an ML model of a learned potential predicts that amorphous As26Ge21Ga20Te33 has a density of 5.10 g/cm³.
ML-DFT-r2SCAN predicts that v_N^{0} in NbBa2N3 [Cmce] (in the nitrogen-rich limit) has an E_f of 3.51 eV.
ML-r²SCAN+rVV10 predicts that AuCuSiSe3 [Cc] (temperature: 300) has a lattice contribution to the thermal conductivity at 300 K (directional average, single isotope per element, r2SCAN + BTE) of 0.92 W/m-K.
ML-r²SCAN+rVV10 gives amorphous Ga47Ge23Ta30 (remark: a learned potential made the glass) a Young's modulus of elasticity of 108 GPa.
ML-DFT-r2SCAN gives PtNa2H4 [I4/mmm] a static dielectric constant κ of 6.38.
ML-HSE06 on a learned potential's paths gives O migration by the vacancy mechanism in HfMgO4 [P-1] (charge: -2, path: the easiest) a migration energy of 0.99 eV.
ML-r²SCAN with HSE06's shift gives amorphous Ti63Si28Nb9 oxide (remark: a learned potential made the glass; this method failed a lab check) an estimated optical band gap Eg from the Tauc plot of 4.24 eV.
ML-DFT-r2SCAN predicts that amorphous SiO2/HfO2 with a mixed-oxide dipole layer (50% Pb, 50% Y) (remark: a learned potential made the glass; this method failed a lab check; the HfO2 is largely crystalline) has a shift in threshold voltage of -0.692 V.
ML-DFT-r2SCAN gives a Zr3Mo5O12(01-12) slab [P321] an ionisation energy of 4.03 eV.
ML-r²SCAN+rVV10 predicts that P42/mnm GeO2(100) on C2/c Y2SiO5(20-1) (remark: this method failed a lab check) has a work per unit area to separate the interface into two free surfaces of 1.08 J/m^2.
ML-HSE06 with spin–orbit coupling predicts that the junction between AlAs1−xSbx (x = 0.3125) and In0.4375Al0.4375Ga0.125As on a (001) GaAs substrate (remark: this method failed a lab check) has a valence band offset ΔEv (positive if lower in In0.4375Al0.4375Ga0.125As) of 0.15 eV.
ML-r²SCAN+rVV10 gives Ti4BaS8 [Ibam] a bulk modulus K of 47.6 GPa.
ML-r²SCAN+rVV10 with HSE06 band edges predicts that Ni on In's site in AgCdInSe3 [Cm] (in the growth that favours it most) (remark: further charges may be stable) has a formation energy ΔEf with the Fermi level at the center of the bandgap of 0.94 eV.
ML-DFT-r2SCAN predicts that a Pt5Rh2Zr(001) slab [I4/mmm] has a vacuum work function of 5.04 eV.
ML-DFT-r2SCAN predicts that the ZrMo2/Cd2SeTe(110) interface has an interfacial energy per unit area (γ_int) of 0.49 J/m^2.
ML-r²SCAN+rVV10 gives SnCa5S6 [Cm] (temp. 300 K) a κ_lat without phonon-isotope scattering of 3.8 W/m-K.
ML-DFT-r2SCAN predicts that Zn4V4Ta6Eu6O35 [Fmm2] has a shear elastic modulus of 76 GPa.
ML-r²SCAN with HSE06 band edges gives Sc_Al in Al3LiCs2F12 [R-3m] (at the chemical potential limit most favorable to the defect) (remark: further charges may be stable) a formation energy ΔEf with the Fermi level at the center of the bandgap of 0.49 eV.
ML-HSE06 with spin–orbit coupling gives the junction between AlxGa1−xAs (x = 0.375) and GaAs1−xPx (x = 0.0625) on a (001) ZnSe substrate (remark: this method failed a lab check) a conduction band offset ΔEc (positive if lower in Al0.375Ga0.625As) of -0.26 eV.
ML-r²SCAN+rVV10 with HSE06 band edges gives Pm-3m ScPt3(100) on F-43m CuI(110) (remark: this method failed a lab check) an electron injection barrier of 1.63 eV.
ML-r²SCAN+rVV10 with HSE06 band edges gives Fm-3m CaS(100) grown on I-42d CuInS2(101) a valence band offset ΔEv (positive if lower in CuInS2) of -0.69 eV.
ML-r²SCAN with HSE06 band edges gives N_O in SnO2 [Pbcn] (remark: further charges may be stable) a (-/0) thermodynamic transition level above the valence band edge of 2.83 eV.
ML-DFT-r2SCAN gives Mg2SSe [Pmmn] an electronic dielectric permittivity εel (r2SCAN meta-GGA) of 5.39.
ML-r²SCAN+rVV10 predicts that amorphous Sn0.06Sb0.32Se0.62 (remark: a learned potential made the glass) has an E_form of -0.20 eV per atom.